Estimates for ideal, clean interfaces

I4/mmm NbPd3(112) on R-3 MgTiO3(01-12) by ML-estimated r2SCAN+rVV10 (remark: this method failed a lab check: work of separation) -> work of separation W_sep 2.3 J/m^2
film of CaIn2P2(0001) (P63/mmc) on AlP(111)A (F-43m) by ML-estimated r2SCAN+rVV10 -> work of separation W_sep 1.3 J/m^2
Fd-3m LuIr2(110) on Cmcm ZrSi2(010) by ML-estimated r2SCAN+rVV10 -> work of separation W_sep 4.9 J/m^2
film of Co(111) (Fm-3m) on Ca(100) (Fm-3m) by ML-estimated r2SCAN+rVV10 -> work of separation W_sep 2.5 J/m^2
I4/mmm In(110) on I4/mmm VNi3(101) by ML-estimated r2SCAN+rVV10 -> work of separation W_sep 3.4 J/m^2
Fm-3m Ag(111) on Pna21 ZnCl2(100) by ML-estimated r2SCAN+rVV10 (remark: this method failed a lab check: work of separation) -> work of separation W_sep 0.8 J/m^2
Cr(110) on a molybdenum disilicide-structured WSi2(110) substrate by ML-estimated r2SCAN+rVV10 (remark: this method has passed no lab check, and failed one on pairs that react) -> work of separation W_sep 4.6 J/m^2
film of Cu3Al(021) (Pmmn) on Nb4N5(100) (I4/m) by ML-estimated r2SCAN+rVV10 -> work of separation W_sep 2.1 J/m^2
film of CaMoO4(001) (I41/a) on Ba3SiO5(001) (I4/mcm) by ML-estimated r2SCAN+rVV10 -> work of separation W_sep 0.8 J/m^2
film of HfH2(112) (I4/mmm) on NaF(100) (Fm-3m) by ML-estimated r2SCAN+rVV10 (remark: this method failed a lab check: work of separation) -> work of separation W_sep 1.1 J/m^2
film of PbTiO3(100) (P4mm) on ThCl4(101) (I41/amd) by ML-estimated r2SCAN+rVV10 -> work of separation W_sep 0.5 J/m^2
film of CdCN2(01-12) (R-3m) on ZrO2(001) (P42/nmc) by ML-estimated r2SCAN+rVV10 -> work of separation W_sep 1.1 J/m^2
P63/mmc Sr(10-10) on I4/mcm BaTe2(100) by ML-estimated r2SCAN+rVV10 (remark: this method failed a lab check: work of separation) -> work of separation W_sep 2.4 J/m^2
film of YbIn(100) (Pm-3m) on Zr3Te(100) (I-4) by ML-estimated r2SCAN+rVV10 -> work of separation W_sep 2.3 J/m^2
film of VRh3(111) (Pm-3m) on Mg2Si(111) (Fm-3m) by ML-estimated r2SCAN+rVV10 (remark: this method failed a lab check: work of separation) -> work of separation W_sep 2.6 J/m^2
Zn(0001) on a niobium monoxide-structured NbO(110) substrate by ML-estimated r2SCAN+rVV10 (remark: this method has passed no lab check, and failed one on pairs that react) -> work of separation W_sep 2.3 J/m^2